Machine-learning estimates for possibly hypothetical materials.

* orthorhombic potassium germanium iodide (KGeI3) (Cmc21): ML-r2SCAN+rVV10 shifted to the HSE06 gap birefringence at 589 nm 0.27